Formula, Symmetry, Functional, Predicted band-gap energy [eV]
InSi₂TeP₆Ru₂, #4, ML-DD-RSH-CAM with spin-orbit coupling, 0.9
SrAlSiO4F, C2/c, ML-DD-RSH-CAM, 9.4